Machine-learning estimates, not calculations

{"formula": "monoclinic HfO2", "case": "P on Hf's site next to interstitial Co", "xc": "ML-predicted HSE06", "remark": "shallow levels aren't counted", "+4/+3 charge-state transition energy above the VBM [eV]": 1.31}
{"formula": "hexagonal La2O3", "case": "C on O's site next to interstitial O", "xc": "ML-estimated HSE06", "remark": "shallow levels aren't counted", "location of ε(+4/+2) above the valence band edge [eV]": 2.69}
{"formula": "hexagonal BN", "case": "one Cl atom in an interstitial position and Cl occupying one N site on neighbouring sites", "xc": "ML-HSE06", "remark": "shallow levels aren't counted", "location of ε(+3/+1) above the valence band edge [eV]": 0.93}
{"formula": "α-Al2O3", "sg": "R-3c", "case": "C_O-O_i pair", "xc": "ML-predicted HSE06", "remark": "shallow levels aren't counted", "location of ε(0/-1) above the valence band edge [eV]": 4.85}
{"formula": "wurtzite GaN", "case": "As on N's site next to Ni on Ga's site", "xc": "surrogate HSE06", "remark": "shallow levels aren't counted", "E(+1/0) − E_VBM [eV]": 0.9}
{"formula": "ZB GaAs", "case": "B on Ga's site next to interstitial C", "xc": "ML-predicted HSE06", "remark": "shallow levels aren't counted", "energy of the 0/-1 transition above the valence band top [eV]": 1.1}
{"formula": "HfSiO4", "sg": "I41/amd", "case": "Be on Si's site next to Y on Hf's site", "xc": "ML-predicted HSE06", "remark": "shallow levels aren't counted", "-2/-3 ionization level above the VBM [eV]": 2.23}
{"formula": "rutile SnO2", "case": "substitutional Al on the Sn site immediately neighbouring Ba at a site normally held by Sn", "xc": "estimated HSE06", "remark": "shallow levels aren't counted", "+1/0 charge-state transition energy above the VBM [eV]": 0.53}
{"formula": "Hf0.5Zr0.5O2 in hafnia's polar orthorhombic form, with Hf and Zr in alternate (001) planes", "case": "Ag_Zr-Ta_Hf complex", "xc": "surrogate HSE06", "remark": "shallow levels aren't counted", "thermodynamic +1/0 level above the valence band [eV]": 0.71}
{"formula": "zinc-blende InP", "sg": "F-43m", "case": "1NN complex of the Cr_i defect with an extra Cl atom between lattice sites", "xc": "ML-predicted HSE06", "remark": "shallow levels aren't counted", "transition level above valence band (+2/+1) [eV]": 0.27}
{"formula": "wurtzite AlN", "case": "nearest-neighbor pair of selenium substituting for nitrogen and substitutional sulfur on the nitrogen sublattice", "xc": "ML-predicted HSE06", "remark": "shallow levels aren't counted", "+1/0 level relative to the VBM [eV]": 5.08}
{"formula": "monoclinic ZrO2", "case": "Re replacing a Zr atom beside Al at a Zr site", "xc": "ML-estimated HSE06", "remark": "shallow levels aren't counted", "ε(+3/+2) referenced to the valence band edge [eV]": 0.33}
{"formula": "bixbyite In2O3", "case": "complex of the Sn_In substitutional defect and a single Li atom replacing In at nearest-neighbour separation", "xc": "ML-predicted HSE06", "remark": "shallow levels aren't counted", "+1/0 ionization level above the VBM [eV]": 0.71}
{"formula": "zinc-blende ZnSe", "case": "Mg_Zn-Ta_Zn pair", "xc": "ML-estimated HSE06", "remark": "shallow levels aren't counted", "ε(0/-1) above the valence band maximum [eV]": 2.37}
{"formula": "SiGe, ordered as zinc blende (the real alloy is random)", "case": "beryllium atom at an interstitial site next to an extra, interstitial hydrogen atom", "xc": "ML-estimated HSE06", "remark": "shallow levels aren't counted", "transition level for +1/-1 relative to the VBM [eV]": 0.92}
{"formula": "4H-SiC", "case": "substitutional sulfur impurity at the carbon site complexed with vanadium at an interstitial site", "xc": "ML-HSE06", "remark": "shallow levels aren't counted", "(4+/3+) CTL above the VBM [eV]": 0.54}